Crystal	Symmetry	Method	Direct absorption edge (α = 10 μm⁻¹) [eV]
tetragonal SrAg2ZrF8	I-4	ML-r²SCAN shifted to the HSE06 gap	6.97